At the ML-r2SCAN+rVV10 level, hexagonal Ba₄TeSeS₂ (P6̄m2) (evaluated at temperature T = 300 K) shows a median phonon lifetime (heat-carrying modes) of 14.2 ps.